Task: estimate the ML-r²SCAN+rVV10 result for glassy Zn0.55In0.37Si0.08O1.265 (remark: a learned potential made the glass).
Answer: formation energy -1.79 eV/atom

Q: What does ML-r²SCAN+rVV10 give for amorphous Si68Ca32 oxynitride with 32% N (remark: a learned potential made the glass)?
A: The formation energy is -2.49 eV/atom.

Task: estimate the ML-r²SCAN+rVV10 result for glassy Ga0.07Sb0.28Se0.65 (remark: a learned potential made the glass).
Answer: formation energy -0.22 eV/atom

Task: estimate the ML-r²SCAN+rVV10 result for glassy In0.51Mg0.3Ge0.12Zn0.07O1.375 (remark: a learned potential made the glass).
Answer: formation energy -2.04 eV/atom

Task: estimate the ML-r²SCAN+rVV10 result for glassy HfSiOxNy (Hf:Si = 76:24, O:N = 95:5) (remark: a learned potential made the glass).
Answer: formation energy -3.42 eV/atom

Q: What does ML-r²SCAN+rVV10 give for glassy As0.29Te0.52Se0.19 (remark: a learned potential made the glass)?
A: The formation energy is 0.08 eV/atom.

Task: estimate the ML-r²SCAN+rVV10 result for glassy La0.81Zr0.19O1.595 (remark: a learned potential made the glass).
Answer: formation energy -3.69 eV/atom

Task: estimate the ML-r²SCAN+rVV10 result for glassy C-Si-N-H (18 at.% Si, 14 at.% N and 11 at.% H, balance C, ρ = 2.370 g/cm³) (remark: a learned potential made the glass).
Answer: formation energy 0.10 eV/atom

Task: estimate the ML-r2SCAN result for amorphous B62N21Ni17 (remark: a learned potential made the glass).
Answer: formation energy -0.25 eV/atom

Q: What does ML-r²SCAN+rVV10 give for glassy Al0.37Ti0.35Hf0.28O1.815 (remark: a learned potential made the glass)?
A: The formation energy is -3.40 eV/atom.

Task: estimate the ML-r²SCAN+rVV10 result for glassy BOxNy (O:N = 58:42) (remark: a learned potential made the glass).
Answer: formation energy -1.78 eV/atom

Q: What does ML-r²SCAN+rVV10 give for amorphous W67La33 oxynitride with 33% N (remark: a learned potential made the glass)?
A: The formation energy is -2.21 eV/atom.

Task: estimate the ML-r²SCAN+rVV10 result for glassy Zn0.41B0.3O0.03H0.26 (ρ = 1.870 g/cm³) (remark: a learned potential made the glass).
Answer: formation energy 0.04 eV/atom

Q: What does ML-r²SCAN+rVV10 give for amorphous Pb56Ti44 oxide (remark: a learned potential made the glass)?
A: The formation energy is -2.37 eV/atom.

Task: estimate the ML-r²SCAN+rVV10 result for amorphous In14S49Se37 (remark: a learned potential made the glass).
Answer: formation energy -0.10 eV/atom

Q: What does ML-r²SCAN+rVV10 give for amorphous Nb51Pb49 oxide (remark: a learned potential made the glass)?
A: The formation energy is -2.33 eV/atom.

Task: estimate the ML-r²SCAN+rVV10 result for glassy Hf0.52Zr0.4Si0.08O2 (remark: a learned potential made the glass).
Answer: formation energy -3.64 eV/atom

Task: estimate the ML-r²SCAN+rVV10 result for glassy Sn0.54Si0.26Zn0.13In0.07O1.835 (remark: a learned potential made the glass).
Answer: formation energy -2.03 eV/atom

Q: What does ML-r2SCAN give for a-Co0.71Fe0.13Zr0.1B0.06 (remark: a learned potential made the glass)?
A: The formation energy is 0.01 eV/atom.

Q: What does ML-r²SCAN+rVV10 give for glassy Ca0.48Al0.42Zn0.1O1.21 (remark: a learned potential made the glass)?
A: The formation energy is -3.09 eV/atom.

Task: estimate the ML-r²SCAN+rVV10 result for glassy Mg0.42Na0.39Hf0.19O0.995 (remark: a learned potential made the glass).
Answer: formation energy -2.78 eV/atom

Q: What does ML-r²SCAN+rVV10 give for glassy Al0.81Ti0.19O1.595 (remark: a learned potential made the glass)?
A: The formation energy is -3.25 eV/atom.

Task: estimate the ML-r²SCAN+rVV10 result for glassy In0.13Sb0.41Te0.46 (remark: a learned potential made the glass).
Answer: formation energy -0.04 eV/atom

Task: estimate the ML-r²SCAN+rVV10 result for glassy Si0.66Ga0.15Al0.1La0.09O1.83 (remark: a learned potential made the glass).
Answer: formation energy -2.94 eV/atom

Task: estimate the ML-r²SCAN+rVV10 result for amorphous Sn9Te75S16 (remark: a learned potential made the glass).
Answer: formation energy 0.04 eV/atom

Task: estimate the ML-r²SCAN+rVV10 result for glassy Ge0.3Si0.31S0.39 (remark: a learned potential made the glass).
Answer: formation energy -0.20 eV/atom

Task: estimate the ML-r2SCAN result for a-Ni0.32Al0.3P0.38 (remark: a learned potential made the glass).
Answer: formation energy -0.43 eV/atom

Task: estimate the ML-r²SCAN+rVV10 result for glassy Si0.82N0.13O0.05 (ρ = 2.291 g/cm³) (remark: a learned potential made the glass).
Answer: formation energy -0.19 eV/atom

Task: estimate the ML-r²SCAN+rVV10 result for glassy Sb0.31Se0.69 (remark: a learned potential made the glass).
Answer: formation energy -0.11 eV/atom

Q: What does ML-r²SCAN+rVV10 give for glassy W0.81Ca0.19O2.62 (remark: a learned potential made the glass)?
A: The formation energy is -2.43 eV/atom.

Task: estimate the ML-r²SCAN+rVV10 result for glassy Zr0.43La0.22Hf0.18Ti0.17O1.89 (remark: a learned potential made the glass).
Answer: formation energy -3.67 eV/atom

Q: What does ML-r2SCAN give for a-La0.6Zr0.24Nb0.16 (remark: a learned potential made the glass)?
A: The formation energy is 0.18 eV/atom.